Values estimated by a neural network for known or invented materials (not first-principles results).

tetragonal Ca2Mg3Zn4OsPd63 in P-421m, tetragonal
functional: ML-r²SCAN
ΔH_f: -0.20 eV per atom

orthorhombic Ca9In10Pd5 in Cmcm, orthorhombic
functional: ML-r²SCAN
ΔH_f: -0.69 eV per atom

cubic HfIrSn in F-43m, cubic
functional: ML-r²SCAN
ΔH_f: -0.79 eV per atom

Zn3Rh3Ga in Cmmm
functional: ML-r²SCAN
ΔH_f: -0.52 eV per atom

Mg21Al10Sb15As2P7 in Imma
functional: ML-r²SCAN
ΔH_f: -0.51 eV per atom

orthorhombic Sc7Mg2Co2 in Imm2, orthorhombic
functional: ML-r²SCAN
ΔH_f: -0.06 eV per atom

orthorhombic Fe4Co8Sn15 in Ima2, orthorhombic
functional: ML-r²SCAN
ΔH_f: 0.11 eV per atom

tetragonal Mg3Pd12Al in P4/mmm, tetragonal
functional: ML-r²SCAN
ΔH_f: -0.49 eV per atom